| formula | symmetry | case | theory | remark | result |
|---|---|---|---|---|---|
| glassy Si0.83Mg0.09Ti0.08O1.91 | - | - | ML-r2SCAN | a learned potential made the glass | estimated gap with tail states 3.30 eV |
| double-layer VOCl | - | - | ML-r2SCAN+rVV10 | this method failed a lab check | separation energy per unit area 0.238 J/m^2 |
| (010)-oriented Al$_{2}$Te$_{2}$Se surface | Imm2 | from the bulk band edges | ML-HSE06 | - | ionization potential 6.39 eV |
| InAlP$_{2}$(110) with a Nb$_{3}$Ga overlayer | - | - | ML-r2SCAN | - | interface energy 0.27 J/m^2 |
| C4H12AlNa | P21/c | - | ML-r2SCAN+rVV10 | - | CBM effective mass 0.71 mₑ |
| Ga solute in hcp Co at 600 K | - | - | ML-r2SCAN | - | free energy of solute segregation to grain boundaries -0.17 eV |
| Ca2NbN3 | C2/c | (110) surface, from the bulk band edges | ML-HSE06 | - | ionization potential 2.94 eV |
| junction between Hg$_{x}$Cd$_{1-x}$S (x = 0.375) and AlSb, strained to InP (110) | - | - | ML-HSE06 + SOC | this method failed a lab check | electron barrier from the first layer into the second layer 1.09 eV |
| AgYBaS$_{3}$ | Cmcm | barium-on-silver antisite defect (Ba$_\text{Ag}$), at the allowed chemical potentials that minimize its formation energy | ML-r2SCAN+rVV10 with HSE06 band edges | further charges may be stable | formation energy with the Fermi level at midgap 4.22 eV |
| GaZnAgTe$_{3}$ | Cm | nitrogen replacing tellurium (N$_\text{Te}$) | ML-r2SCAN+rVV10 with HSE06 band edges | further charges may be stable | (1−/0) thermodynamic transition level above the valence band edge 0.03 eV |
| YCo2GeB | I4mm | - | ML-r2SCAN | - | plasma frequency 4.23 eV |
| Fm-3m Pd(111) on P63mc AlN(0001)B, fit 4 | - | - | ML-r2SCAN+rVV10 with HSE06 band edges | this method failed a lab check | Φ$_{Bn}$ 3.38 eV |
| cubic TaIr$_{3}$(110)/cubic ZnAl$_{2}$O$_{4}$(110) stack | - | - | ML-r2SCAN+rVV10 | this method failed a lab check | work of separation per unit area 2.41 J/m^2 |
| ErBr$_{3}$ | C2/m | T = 300 K | ML-r2SCAN+rVV10 | - | κ$_{lat}$ without phonon-isotope scattering 0.83 W/(m K) |
| (100)-oriented CoZnSe$_{2}$ surface | I$\bar{4}$2d | from the bulk band edges | ML-r2SCAN+rVV10 | - | ionization potential 6.09 eV |
| (011)-oriented MnSi$_{3}$SnTe$_{8}$Pd$_{3}$ surface | Cm | - | an ML model of the study of adsorption in HSE06 (starting from r2SCAN's structures) | - | hydrogen adsorption energy calculated with the HSE06 hybrid functional -0.33 eV |
| RbAcTe2 | I41/amd | (101) surface | ML-r2SCAN+rVV10 | - | surface energy σ 0.43 J/m^2 |
| TaPt3 on AlGaAs2(001) | - | - | ML-r2SCAN | - | interface energy 0.84 J/m^2 |
| (210)-oriented ZnBa$_{2}$S$_{3}$ surface | Pnma | - | ML-r2SCAN+rVV10 | - | ionization potential 4.57 eV |
| Y$_{4}$As$_{2}$PSe | P2/m | - | ML-r2SCAN | - | bulk resistivity at room temperature 17.6 μΩ cm |
| Ba2InUS6 | Pmn21 | As on S's site, in the growth that favours it most | ML-r2SCAN with HSE06 band edges | further charges may be stable | formation energy with the Fermi level at midgap 1.41 eV |
| Hg0.0625Mg0.9375Se/In0.3125Ga0.6875P on GaAs(001) | - | - | ML-HSE06 + SOC | this method failed a lab check | hole barrier from the first layer into the second layer -1.06 eV |
| rhodium in nickel at 400 K | - | - | ML-r2SCAN | - | free energy of solute segregation to grain boundaries -0.27 eV |
| glassy In$_{21.9}$Sr$_{13.3}$Si$_{6.2}$O$_{58.6}$ | - | - | ML-r2SCAN | a learned potential made the glass | total dielectric constant (electronic + ionic) 13.3 |